Approximate values: calculated results with some random noise added.

Note on a largely disordered Hf<sub>3</sub>Rh electrode on ZrO<sub>2</sub>, with 7 interfacial O atoms per nm² (remark: a learned potential made the glass): work of adhesion W<sub>ad</sub> for rigid separation with approximate r2SCAN meta-GGA is 4.5 J m⁻².
For a crystalline MoNbC<sub>2</sub> electrode on HfO<sub>2</sub> (remark: a learned potential made the glass), the approximate r2SCAN meta-GGA work of adhesion W<sub>ad</sub> for rigid separation is about 1.7 J m⁻².
For reference, the approximate r2SCAN+rVV10 work of adhesion W<sub>adh</sub> for rigid separation for monolayer phosphorene on Ir(100) (remark: the sheet didn't stay whole) is about 6.3 J m⁻².
Entry for monolayer GaSe on Td-MoTe2: approximate r2SCAN+rVV10 work of adhesion W<sub>adh</sub> for rigid separation = 0.2 J m⁻².
The approximate r2SCAN meta-GGA prediction for the work of adhesion W<sub>ad</sub> for rigid separation of a crystalline Al<sub>3</sub>W electrode on HfO<sub>2</sub>, with 4.5 interfacial O atoms per nm² (remark: a learned potential made the glass) is about 2.54 J m⁻².
What does approximate r2SCAN+rVV10 give for the work of adhesion W<sub>adh</sub> for rigid separation of 1L-ZrS<sub>3</sub> on a TaSe<sub>2</sub> electrode? 0.50 J m⁻².
Within the approximate r2SCAN+rVV10 approximation, the work of adhesion W<sub>adh</sub> for rigid separation for 1L-phosphorene on a TiSe<sub>2</sub> electrode takes the value 0.3 J m⁻².
Evaluating the work of adhesion W<sub>ad</sub> for rigid separation for a crystalline Pd<sub>3</sub>Ru electrode on Al<sub>2</sub>O<sub>3</sub>, with 4.5 interfacial O atoms per nm² (remark: a learned potential made the glass) with approximate r2SCAN meta-GGA gives about 1.81 J m⁻².
For 1L-MoSe<sub>2</sub> on a Cu<sub>3</sub>Au(111) electrode, approximate r2SCAN+rVV10 gives the work of adhesion W<sub>adh</sub> for rigid separation as 0.64 J m⁻².
When CuPt on amorphous ZrO2 (remark: a learned potential made the glass) is treated with approximate r2SCAN meta-GGA, the work of adhesion W<sub>ad</sub> for rigid separation is about 1.16 J m⁻².
Approximate r2SCAN+rVV10 | monolayer PdSe2 on Ta(100) (remark: the sheet didn't stay whole) | work of adhesion W<sub>adh</sub> for rigid separation | about 6.5 J m⁻²
With the approximate r2SCAN+rVV10 functional, the work of adhesion W<sub>adh</sub> for rigid separation for 1L-BiOBr on a NbSe<sub>2</sub> electrode works out to 0.36 J m⁻².
Question: For crystalline Cu3Ni on amorphous HfO2 with 2 O/nm² between them (remark: a learned potential made the glass), what is the work of adhesion W<sub>ad</sub> for rigid separation in approximate r2SCAN meta-GGA? Answer: 1.76 J m⁻².
The approximate r2SCAN+rVV10 functional places the work of adhesion W<sub>adh</sub> for rigid separation for 1L-ZrSe<sub>3</sub> on a Cu(111) electrode (remark: the sheet didn't stay whole) at 1.58 J m⁻².
In this work, the work of adhesion W<sub>adh</sub> for rigid separation for 1L-α-In<sub>2</sub>Se<sub>3</sub> (tetrahedral In down) on a Ru(0001) electrode (remark: the sheet didn't stay whole) at the approximate r2SCAN+rVV10 level is 2.59 J m⁻².
With approximate r2SCAN meta-GGA, the work of adhesion W<sub>ad</sub> for rigid separation for PbSi3 on amorphous Al2O3 (remark: a learned potential made the glass) is 0.91 J m⁻².
Q: What is the approximate r2SCAN meta-GGA work of adhesion W<sub>ad</sub> for rigid separation for a crystalline Ag electrode on HfO<sub>2</sub>, with 4.5 interfacial O atoms per nm² (remark: a learned potential made the glass)? A: about 3.69 J m⁻².
